Calculated results with some random noise added

Formula  Symmetry  Case  Functional  Remark  Result
HfZrO4  Pc  La on Zr's site next to Y on Zr's site, an ordered alloy  approximate HSE06  -  neutral binding energy 0.36 eV
θ-Al2O3  -  interstitially diffusing Br [+1]  approximate r2SCAN  -  migration barrier (along [0 1 0]) 0.36 eV
GeO2  -  K_i(+1), α-quartz  approximate r2SCAN  -  rate-limiting migration barrier (along [0 0 1]) 0.45 eV
bulk 2H-WSe2  -  nearest-neighbour configuration of an empty Se lattice site and the P-on-Se substitution  approximate HSE06  P_Se–v_Se(-2) has its parts in two layers  binding energy (Fermi level at the conduction band's bottom) 0.18 eV
monoclinic HfO2  -  Sc on Hf's site next to interstitial Li  approximate HSE06  some electrons of Sc_Hf–Li_i(-1) may be the host's own  binding energy (positive if they attract) (Sc_Hf(-1) + Li_i(0) → Sc_Hf–Li_i(-1)) 0.37 eV
4H-SiC  P63mc  complex of F substituting for C and N replacing a C atom  approximate HSE06  -  ε(0/-1) measured down from the conduction band edge -0.23 eV
wurtzite GaN  -  germanium in place of one gallium atom paired with manganese in place of one gallium atom  approximate HSE06  -  energy lowering upon pairing, Ge_Ga(+1) + Mn_Ga(0) → Ge_Ga–Mn_Ga(+1) 0.44 eV
crystalline InGaZnO4, with Ga and Zn ordered in rows  -  substitutional Sn on the Ga site and one Sn atom in place of a host In atom on neighbouring sites  approximate HSE06  -  binding energy at E_F = the valence band's top 0.07 eV
monoclinic ZrO2  P21/c  interstitial H atom and the Ca-on-Zr substitution on neighbouring sites  approximate HSE06  -  energy released by the reaction Ca_Zr(-2) + H_i(-1) → Ca_Zr–H_i(-3) 0.3 eV
cubic BN  -  Si on B's site  approximate HSE06  -  transition level above valence band (+1/-1) 6.03 eV
wurtzite AlN  P63mc  Be-on-Al substitution and the Si_Al substitutional defect on neighbouring sites  approximate HSE06  -  +1/0 thermodynamic level below the CBM 4.59 eV
hafnon (HfSiO4)  -  N-on-O substitution and a vacancy on the O sublattice on neighbouring sites  approximate HSE06  -  ε(+1/-1) − E_V 3.65 eV
Si  Fd-3m  Te on the Si site paired with a Si vacancy in the 0 charge state, diamond-cubic, unpaired electrons: 2  approximate r2SCAN  If the spin changes on the way, to 0 unpaired electrons, the barrier in r2SCAN could be as low as 1.95 eV; If the spin changes on the way, to 0 unpaired electrons, the barrier in HSE06 could be as low as 1.97 eV  activation energy for migration (in all three dimensions) 1.78 eV
cubic BAs  F-43m  vacancy left by a missing As atom paired with the B vacancy at nearest-neighbour distance  approximate HSE06  v_As–v_B(-1) can rearrange into a lower defect; v_As–v_B can rearrange into a lower defect  0/-1 charge-state transition energy above the VBM 0.73 eV
diamond-cubic Ge  -  In_Ge-S_Ge complex  approximate HSE06  a level of In_Ge–S_Ge(-1) may be missing  charge-conserving binding energy for In_Ge(-1) + S_Ge(0) → In_Ge–S_Ge(-1) 0.85 eV
α-quartz SiO2  -  Ga_Si-Mg_Si pair  approximate HSE06  Ga_Si–Mg_Si(-3) may not be converged  complex binding energy with E_F at the conduction band's bottom -2.27 eV
YF3  Pnma  B migration by the interstitial mechanism, orthorhombic, charge +3  approximate r2SCAN  -  hopping barrier for long-range diffusion (along [0 1 0]) 1.41 eV
LiTaO3  R3c  Sb migration by the interstitial mechanism, rhombohedral, charge +3  approximate r2SCAN  -  long-range migration barrier (within the (0 0 1) plane) 4.51 eV
cubic Sc2O3  -  vacancy on the O sublattice as a nearest neighbour of one Zr atom in place of a host Sc atom  approximate HSE06  -  transition level above valence band (-1/-2) 5.82 eV
zinc-blende GaAs  F-43m  Te at an As site beside Ga on the As site  approximate HSE06  -  (0/-1) level measured from the valence band maximum 0.69 eV
SiGe  F-43m  migration of interstitial bromine, ordered zinc-blende, charge +1  approximate r2SCAN  At the highest saddle the closed shell isn't the lowest electronic state  migration barrier (in all three dimensions) 2.11 eV
bixbyite In2O3  -  one Zn atom in place of a host In atom as a nearest neighbour of Zn on the In sublattice  approximate HSE06  -  energy released by the reaction Zn_In(0) + Zn_In(0) → Zn_In–Zn_In(0) 1.4 eV
zinc-blende AlAs  -  O_As-Te_As complex  approximate HSE06  the host may rearrange around O_As–Te_As(0)  binding energy evaluated at mid-gap -0.02 eV
cubic GaP  -  Ga vacancy beside substitutional Si on the Ga sublattice  approximate HSE06  Si_Ga–v_Ga can rearrange into a lower defect  E_C − ε(-1/-2) 1.22 eV
bulk 2H-MoS2  -  Nb_Mo-V_Mo complex  approximate HSE06  -  binding energy of the pair in charge state -2 -0.47 eV
rutile SnO2  -  mobile interstitial Ta in charge state +5  approximate r2SCAN  r2SCAN's barrier changed by -0.42 eV from the smaller supercell to the larger, so it may not be converged in the cell's size; The lowest form's or the saddle's largest moves, in the smaller cell and then in HSE06, add up to over 0.8 Å, so HSE06's value is less sure  long-range migration barrier (along [1 0 0]) 1.49 eV
rhombohedral LaAlO3  -  O vacancy beside the La vacancy  approximate HSE06  -  binding energy with pair and constituents neutral 7.74 eV